Note: every value here is a machine-learned estimate of the named method's result; none was calculated or measured. Some random noise has been added.

The ML-HSE06 functional places the defect-defect binding energy for Au substituting for Al immediately neighbouring P on the As sublattice in AlAs (remark: all defects neutral) at 0.6 eV.
In the ML-HSE06 description of InP with Pd at a site normally held by In sitting right next to an extra Au atom between lattice sites, the neutral-pair binding energy (positive when the pair is more stable than its separate neutral parts) is 0.69 eV.
System: one Ca atom in place of a host Be atom paired with the P_O substitutional defect at nearest-neighbour distance in wurtzite BeO; functional: ML-HSE06; binding energy (separated minus paired, all defects neutral): about 0.6 eV.
For a system consisting of a single Au atom replacing Si next to the Al interstitial in β-Si3N4 (remark: all defects neutral), the ML-HSE06 pair binding energy is 9.64 eV.
The ML-HSE06 number for the pair binding energy of a complex of Ca occupying one Ga site and an interstitial Nb atom at nearest-neighbour separation in GaP (remark: all defects neutral) is 2.8 eV.
For a system consisting of Ga at a site normally held by Zn in the first coordination shell of Be substituting for Zn in zinc-blende ZnTe, the ML-HSE06 binding energy (drop in energy from two distant neutral defects to one neutral pair) is about 0.57 eV.
With the ML-HSE06 functional, the neutral-pair binding energy (positive when the pair is more stable than its separate neutral parts) for the Re_Si substitutional defect immediately neighbouring Fe at an interstitial site in SiC (P63mc) works out to 3.5 eV.
According to ML-HSE06, the neutral complex binding energy for a pair of adjacent defects in Y2O3 comprising Nb substituting for Y and the Mn-on-Y substitution equals about 1.02 eV.
At the ML-HSE06 level, the pairwise binding energy for one Li atom in place of a host Cu atom immediately neighbouring a single Ti atom replacing Cu in cuprite Cu2O (remark: all defects neutral) is 1.1 eV.
Within ML-HSE06, the defect-defect binding energy for an extra Ni atom between lattice sites and an extra C atom between lattice sites side by side in ZnS (F-43m) (remark: all defects neutral) comes to 3.7 eV.
Method: ML-HSE06; property: defect-defect binding energy; structure: a pair of adjacent defects in monolayer MoS2 comprising a single Zr adatom and the F-on-S substitution (remark: all defects neutral); value: about 3.5 eV.
The pair stabilization energy (energy saved by combining two neutral defects into a neutral complex) that ML-HSE06 assigns to a complex of Na substituting for Si and substitutional Br on the O site at nearest-neighbour separation in α-quartz SiO2 is 7.9 eV.
Turning to a single H interstitial directly beside an interstitial Ta atom in HfZrO4, the ML-HSE06 binding energy (separated minus paired, all defects neutral) amounts to 0.6 eV.
For a system consisting of substitutional Be on the Mo site and O at a site normally held by Se on neighbouring sites in monolayer MoSe2, the ML-HSE06 neutral-state binding energy is about 1.3 eV.
In ML-HSE06, the complex binding energy (sum of the two neutral formation energies minus that of the neutral pair) associated with Pd at a site normally held by Mo directly beside an extra Ta atom on the monolayer in monolayer MoSe2 is 3.9 eV.
ML-HSE06 puts the defect-defect binding energy for a defect pair in WS2 (P63/mmc) with the W_i defect next to one Na atom in an interstitial position (remark: all defects neutral) at 0.8 eV.
The value we adopt for the ML-HSE06 pairwise binding energy of the nearest-neighbour pair of the Ti interstitial and an extra Co atom between lattice sites in GaN (remark: all defects neutral) is 2.5 eV.
